Every entry in this file is a machine-learned estimate of what the listed functional would return, not a calculated or measured result. Some random noise has been added.

Based on ML-HSE06, the E_bind (positive = bound) for neutral defects for a defect pair of a missing O atom and substitutional Re on the Zn site in B4 zinc(II) oxide is estimated at about 0.41 eV.
The ML-HSE06 data give the pair binding energy for neutral defects (positive = bound) for P at the O position complexed with interstitial Ag in HZO (Pc, chemically ordered alloy) as 3.2 eV.
In the ML-HSE06 description of substitutional B on the Mo site adjacent to an empty Se lattice site in 1L MoSe₂ (remark: all defects neutral), the defect-pair binding energy is about 2.3 eV.
As for a complex of nitrogen on the oxygen site and gold at an interstitial site (N(O)–Au(i)) in cuprite (Cu2O), the E_bind (positive if bound) for neutral defects with ML-HSE06 comes out at 0.53 eV.
Note that the ML-HSE06 E_bind (neutral pair from neutral constituents, positive if bound) for Fe on Si's site next to Sb on Si's site in beta-Si3N4 (P63/m) is 4.44 eV.
For a system consisting of the Hf-Ti pair (Hf$_{i}$–Ti$_{Hf}$) in m-HfO$_{2}$, the ML-HSE06 association energy (energy cost of separating the pair) for neutral pair from neutral constituents is 1.7 eV.
Q: What is the ML-HSE06 binding energy (neutral pair relative to its separate neutral parts, positive if bound) for substitutional P on the Mo site as a nearest neighbour of Bi substituting for Mo in 1L MoTe₂? A: 0.71 eV.
The binding energy (positive if they attract) (between neutral defects) that ML-HSE06 assigns to interstitial N next to interstitial S in α-Al2O3 (R-3c) is 3.01 eV.
The binding energy of the complex (isolated defects minus complex) for neutral defects obtained with ML-HSE06 for the Pd$_{\mathrm{i}}$–v$_{\mathrm{In}}$ complex in CuAu-I ordered In$_{0.5}$Ga$_{0.5}$As (P-4m2, ordered mixed crystal) is 2.4 eV.
The pairing energy (> 0 is attractive) for neutral defects obtained with ML-HSE06 for a cobalt–bromine defect pair (Co_Sn–Br_O) in rutile SnO2 is about 3.51 eV.
For reference, the ML-HSE06 binding energy (positive if they attract) (between neutral defects) for iron at the hafnium position complexed with copper in an interstitial position in ferroelectric orthorhombic HfO₂ is 6.0 eV.
With the ML-HSE06 functional, the neutral complex binding energy for a defect pair in 1L MoS₂ with one Al atom adsorbed on the sheet next to F substituting for S works out to 3.0 eV.
According to ML-HSE06, the association energy (neutral defects, isolated defects minus complex) for the Hf_i–Co_i pair in ceria (CeO2) (Fm-3m, #225) equals 0.3 eV.
Note that the ML-HSE06 binding energy Eb for neutral pair from neutral constituents (energy cost of separating the pair) for P on O's site next to interstitial Mo in ceria (CeO2) (Fm-3m) is 2.48 eV.
In the case of Sc on In's site next to Te on P's site in zinc-blende InP (F-43m), the binding energy for neutral pair from neutral constituents (positive = bound) from ML-HSE06 is about 0.3 eV.
